body-centered cubic Nb, dilute solid solution of barium by ML-r2SCAN meta-GGA → heat of solution from its element 4.0 eV